Estimates, from a fitted model

For each compound: ML-estimated longitudinal speed of sound [km/s]; ML-estimated enthalpy of formation [eV/atom]; ML-estimated thermal conductivity κ [W m⁻¹ K⁻¹]; ML-estimated T_m [K]
CuTaSeO: 4.27, -1.3, 3.0, 1558
CaSn1.8Mg0.2Sb2: 3.61, -0.47, 1.6, 1010
CP2S: 3.84, 0.21, 10, 566
Mg2Ge0.49Si0.15Sn0.35Sb0.01: 5.7, -0.32, 2.9, 1239
Mg(CrIn)6: 4.46, 0.02, 2.8, 1181
CsF0.75Br0.25: 2.69, -2.7, 0.63, 903
Sr2GeO4: 5.4, -2.9, 2.6, 2056
Zn2SiGeAs4: 5.0, -0.23, 7.5, 1190
Sc0.98Tl0.02InTe3: 2.96, -0.9, 1.0, 1165
Ba3Cr2(SiO4)3: 6.0, -3.1, 2.9, 1988
CaMgBi2: 3.02, -0.63, 19, 1029
NaMg2AlSe4: 4.08, -1.4, 1.5, 1263
Ca2BeAsP: 6.1, -1.1, 2.7, 1620
ZrBiIr: 4.24, -0.8, 6.5, 1894
Zn2Ge0.237Si0.553Sn0.2Sb0.01: 4.71, -0.06, 9, 892
Cd0.98Mn0.02SiAs2: 4.62, -0.18, 4.4, 1103